Estimated by a model fitted to DFT

Q: What does ML-r2SCAN give for migration of interstitial Ti in SiC (space group P63mc) (4H, charge 0)?
A: The migration barrier is 2.7 eV.

Task: estimate the ML-HSE06 result for interstitial Li beside F substituting for O in monoclinic HfO2 (remark: shallow levels aren't counted).
Answer: transition level below conduction band (+2/0) 0.67 eV